Estimates, from a fitted model

# ML-estimated resistivity [μΩ cm]; ML-estimated formation enthalpy [eV/atom]; ML-estimated atomic volume [Å³]; ML-estimated thermal conductivity κ [W/(m K)]
B2 Ge1 Ni2 Tm1 is 55 -0.58 12.1 18
NaGeAl0.96Ga0.04 is 1200 -0.28 22 2.7
La0.4Lu0.6As is 130 -1.60 25 2.5
Ca1 Nb6 Sn6 is 120 -0.33 21 4.2
MoTi4C5 is 58 -0.83 10.3 28
Mn6 Sb6 Y1 is 160 -0.36 21 6.8
SrNi2As1.72P0.28 is 50 -0.72 18.0 17
Tm4CdAg is 66 -0.29 26 12
Co0.5Ce2.5BiO0.87 is 300 -1.68 25 1.2
In2Si6Ni21 is 53 -0.39 11.5 17
Ir1 S1 Zr2 is 130 -1.30 18.2 9
Co3 Se2 Sn2 is 390 -0.28 16.7 1.9
Cr1 N1 Ni1 is 130 -0.39 9.6 8
NaGaGe is 340 -0.22 22 3.0
B2 Ir1 is 42 -0.17 9.1 39
S4 Sc5 is 67 -1.89 18.7 15
AlPd3 is 18 -0.67 14.3 44
Dy1 Eu1 Pd1 is 65 -0.64 28 9
Cr1 Pd1 Y1 is 76 -0.43 19.0 7.1
As2 Sn1 is 59 -0.08 23 15
Ge2 Ho1 Mn2 is 120 -0.54 17.3 5.0
Eu1 Tb2 is 150 -0.05 39 4.0
Cr1 La1 O1 P1 [P4/nmm, #129] is 1500 -2.08 17.5 3.6
Cu1 Ge2 is 20 0.02 16.9 39